Machine-learning estimates, not calculations

Formula  Method  Work of separation W_sep [J/m2]
cubic MgSc2S4(100) on rhombohedral ZnTiO3(10-14)  surrogate r²SCAN+rVV10  1.3